Estimated by a model fitted to DFT

formula; theory; remark; result
ZnTe(110) (F-43m)/LiCl(100) (Fm-3m) interface; estimated r2SCAN+rVV10; -; work of separation (WoS) 0.19 J m⁻²
Bi(01-12) (R-3m)/ZnTe(110) (F-43m) interface; estimated r2SCAN+rVV10; this method failed a lab check: work of separation; work of separation (WoS) 0.29 J m⁻²
Pm-3m SrZrO3(110) on Fm-3m SrF2(110); estimated r2SCAN+rVV10; -; work of separation (WoS) 1.01 J m⁻²
Fd-3m YIr2(111) on Pmc21 AlGaN2(010) [wurtzite (10-10)]; estimated r2SCAN+rVV10; this method failed a lab check: work of separation; work of separation (WoS) 2.51 J m⁻²
Ag(111) on Li3PO4(110) (lithiophosphate structure); estimated r2SCAN+rVV10; this method failed a lab check: a work of adhesion's change between two substrates; interfacial cleavage energy 0.52 J m⁻²
K(110) in contact with YF3(010); estimated r2SCAN+rVV10; this method failed a lab check: a work of adhesion's change between two substrates; interfacial cleavage energy 0.4 J m⁻²
La(001) in contact with Sc2Si2O7(110); estimated r2SCAN+rVV10; this method failed a lab check: a work of adhesion's change between two substrates; interfacial cleavage energy 1 J m⁻²
IrO2(110) (P42/mnm)/ZnF2(100) (P42/mnm) interface; estimated r2SCAN+rVV10; this method failed a lab check: work of separation; work of separation (WoS) 0.9 J m⁻²
Ca3AsN(100) (Pnma)/SrIn2O4(001) (Pnma) interface; estimated r2SCAN+rVV10; -; work of separation (WoS) 1.11 J m⁻²
Zr2Si(211) (I4/mcm)/TiAlN2(001) (P4/mmm) [rock salt (100)] interface; estimated r2SCAN+rVV10; -; work of separation (WoS) 2.62 J m⁻²
RhSi(100) (P213)/MgPSe3(0001) (R-3) interface; estimated r2SCAN+rVV10; this method failed a lab check: work of separation; work of separation (WoS) 0.64 J m⁻²
Lu(0001) (P63/mmc)/InSe(0001) (R3m) interface; estimated r2SCAN+rVV10; this method failed a lab check: work of separation; work of separation (WoS) 2.06 J m⁻²
Cr(110) in contact with NiGe(111); estimated r2SCAN+rVV10; this method has passed no lab check, and failed one on pairs that react; interfacial cleavage energy 3.7 J m⁻²
TiSe(10-10) (P63/mmc)/LaSn3(100) (Pm-3m) interface; estimated r2SCAN+rVV10; -; work of separation (WoS) 1.05 J m⁻²
ZrH2(101) (I4/mmm)/LaCuO3(01-12) (R-3c) interface; estimated r2SCAN+rVV10; -; work of separation (WoS) 6.38 J m⁻²
Fddd TiSi2(010) on I4/mcm Ni2B(110); estimated r2SCAN+rVV10; -; work of separation (WoS) 4.33 J m⁻²